amorphous Zr-Si-O-N (cation ratio Zr:Si = 59:41, N/(N+O) = 0.27) was studied in ML-r2SCAN with HSE06's shift (remark: a learned potential made the glass; this method failed a lab check), where its predicted Tauc gap energy E_T equals 3.8 eV.

The (010) face of Ag2SiSe3 [Cc, no. 9] (from the bulk band edges) was studied in ML-HSE, where its VBM depth below vacuum equals 6.0 eV.

Within ML-r²SCAN, the point defect V_O× in CsZn4(BO3)3 [P2/c, no. 13] (O-rich growth conditions) is found to have a ΔE_f of 5.0 eV.

a hexagonal Yb3Si5(10-10)/orthorhombic GeSe(100) Schottky contact was studied in ML-r2SCAN+rVV10 with HSE06 band edges (remark: this method failed a lab check), where its Φ_Bn equals 0.5 eV.